HfORh₃ in Pm3̄m, No. 221 / ML-r2SCAN / reflectivity at 450 nm: 52.3 %
As₃GaPt₇Sr₂ in I4̄m2, No. 119 / ML-r2SCAN / Debye characteristic temperature: 224 K
MnO₈S₂W in P2₁/m, No. 11 / ML-r2SCAN / relative change in magnetic moment per unit volumetric strain, (dM/M)/(dV/V): 0.05
F₇NbSr₂ in P2₁/c, No. 14 / ML-r²SCAN+U / estimated lowest direct bandgap: 1.49 eV
AlCu₄Si₆V in P4̄2m, No. 111 / ML-r2SCAN / abs. cross section per particle volume (small sphere in water, 700–1350 nm): 3.32 μm²/μm³
CaHf₄Ni₅Sn₅ in R3m, No. 160 / ML-r2SCAN / visible transmittance T_vis at a film thickness of 10 nm: 21.9 %
CuHfInSc in F4̄3m, No. 216 / ML-r2SCAN (remark: probably metallic, and in good metals electrons carry most of the heat) / κL,min: 0.686 W/m·K
cubic LaSe (100)/cubic AlSb (110) stack / ML-r²SCAN+rVV10 / interface dipole Δ: -2.23 eV
BaO₂Se in P4̄2₁m, No. 113 / ML-r²SCAN+rVV10 and r²SCAN / max. energy harvesting FoM: 2.19 GPa
Al₆Ca₃La₂V₅ in P1̄, No. 2 / ML-r2SCAN / energy width of the spin-wave spectrum: 410 meV
Cu₂PtSc₂ in Immm, No. 71 / ML-r2SCAN / density of states at the Fermi energy: 0.599 per eV per atom
Y2In2Al in C2/c / ML-r2SCAN / real permittivity ε′ at 633 nm: 0.5